ML estimates for materials that may not exist (not calculations):

C₂₂H₂₄Sr₂O₁₆ (P1̄, #2) by ML-r²SCAN+rVV10 -> shear wave velocity 2.3 km/s
Pd5H6CoO4 (P2/c) by ML-r²SCAN+rVV10 -> shear wave velocity 2.2 km/s
NdAgS₂ (P3m1, #156) by ML-r2SCAN -> shear wave velocity 1.8 km/s
GaCu₇Si₂B₁₄Au₉ (R3̄m, #166) by ML-r2SCAN -> shear wave velocity 2.2 km/s
Sr₂PdGe₂Si (Fmmm, #69) by ML-r2SCAN -> shear wave velocity 2.8 km/s
CaHfCoAs2 (P63mc) by ML-r2SCAN -> shear wave velocity 2.6 km/s
Ta₄Ge₂C (Pbam, #55) by ML-r2SCAN -> shear wave velocity 2.9 km/s
La4As2Se2S (C2/m) by ML-r2SCAN -> shear wave velocity 2.4 km/s
LaYO₂(O₂) (C2/m, #12) by ML-r2SCAN -> shear wave velocity 3.0 km/s
CsFe₂V₅O₁₆ (Pc, #7) by ML-r²SCAN+U -> shear wave velocity 2.7 km/s
V₆Fe₃Cu₂Ir₃Pt₃ (I4̄m2, #119) by ML-r2SCAN -> shear wave velocity 2.7 km/s
HfZr₃N₂ (Amm2, #38) by ML-r2SCAN -> shear wave velocity 3.5 km/s
MgZrPdZn (F4̄3m, #216) by ML-r2SCAN -> shear wave velocity 2.5 km/s
Ti6InAl (P4/mmm) by ML-r2SCAN -> shear wave velocity 3.5 km/s
Sr2Pt4P3 (I-4m2) by ML-r2SCAN -> shear wave velocity 1.9 km/s
C₁₃H₁₅N₅O₂S (P1̄, #2) by ML-r²SCAN+rVV10 -> shear wave velocity 2.0 km/s
Ra₂O₂(TeO₃) (Aem2, #39) by ML-r²SCAN+rVV10 -> shear wave velocity 1.8 km/s
Ca2La14Mg7VNi24Ge32 (P-4m2) by ML-r2SCAN -> shear wave velocity 2.8 km/s
rubidium superoxide (Immm, #71) by ML-r2SCAN -> shear wave velocity 1.8 km/s
Sc3PtGe2 (P4/mmm) by ML-r2SCAN -> shear wave velocity 2.3 km/s
La₈Ga₂Ge (C2/m, #12) by ML-r2SCAN -> shear wave velocity 1.5 km/s
Sc₂IrGe₂ (P4/mbm, #127) by ML-r2SCAN -> shear wave velocity 3.0 km/s
Gd5Sn14Pt7Rh10 (P4mm) by ML-r2SCAN -> shear wave velocity 2.0 km/s
La3In2N (Cmmm) by ML-r2SCAN -> shear wave velocity 2.1 km/s
C₁₁H₁₃CuGaO₆ (P2₁, #4) by ML-r²SCAN+rVV10 -> shear wave velocity 2.0 km/s
MnPd₆Cu (P2₁, #4) by ML-r2SCAN -> shear wave velocity 2.1 km/s
Y4N2TeS2 (C2/m) by ML-r2SCAN -> shear wave velocity 2.9 km/s
MoCrNi₁₄ (P4/mmm, #123) by ML-r2SCAN -> shear wave velocity 3.2 km/s
Mo₃Nb₃B₈ (Pmm2, #25) by ML-r2SCAN -> shear wave velocity 5.2 km/s
Er₅Ti₄Sb₂As₄Ru (P6₃/mmc, #194) by ML-r2SCAN -> shear wave velocity 2.6 km/s
Ba11ZnIrF2 (I4/mcm) by ML-r2SCAN -> shear wave velocity 1.3 km/s
C₂Ga₆MnO₆ (P2₁/c, #14) by ML-r²SCAN+U+rVV10 -> shear wave velocity 3.2 km/s